Machine-learning estimates for real and hypothetical materials.

Calculations on Co4 Cr4 Ga7(112) (I4/mmm) with ML-RPBE yield a ΔE_H (RPBE) of -0.5 eV.
With ML-DFT-r2SCAN, we obtain for a dilute W dopant in Ni (I4_1/amd) a ΔH_sol (elemental solute reference) of 0.0 eV.
With ML-DFT-r2SCAN, we obtain for La2 Nb1 O4 (P4/mmm) a predicted electronic band gap of 0.0 eV.
Calculations on Bi2 Er6 Fe1 (P-62m) with ML-r2SCAN+rVV10 yield a shear modulus G of 37 GPa.
Calculations on Be1 H7 K2 O13 P3 (P2_1/m) with ML-DFT-r2SCAN yield an ε∞ of 2.2.
With ML-DFT-r2SCAN, we obtain for CaMoPd6 (P4/mmm) a room-temperature resistivity of 27 micro-ohm cm.
With ML-r2SCAN+rVV10, we obtain for one gallium and one mercury atom with their lattice sites swapped in Ga4 Hg1 P4 S1 (R3m) (charge: 0) a defect formation energy E_form of a closely spaced antisite pair of 0.2 eV.
Calculations on K1 O4 Rb1 W1 (Cc) with ML-DFT-r2SCAN yield a predicted electronic band gap of 5.3 eV.
Calculations on the (001) surface of Ba4Zr3S10 (I4/mmm) (from the bulk band edges) with ML-DFT-HSE06 yield an ionization energy of 4.7 eV.
Calculations on Be3 Mg1 O4 (P-43m) with ML-DFT-r2SCAN yield an electron effective mass m* of 0.5 m_e.
With ML-r2SCAN+rVV10 with HSE06 band edges, we obtain for C2/m Sc2Si2O7(110) on Pnma Rb2ZnCl4(001), fit 2 a valence band discontinuity ΔEv (positive if higher in the film) of -0.1 eV.
With an ML model of a dielectric-dependent hybrid+SOC, we obtain for a KNb0.25Ta0.75O3/Na0.5K0.5TaO3 heterostructure, (001) orientation, at the in-plane lattice constant of NdScO3 (remark: this method failed a lab check) a conduction band discontinuity ΔEc (positive if higher in the second layer) of 0.3 eV.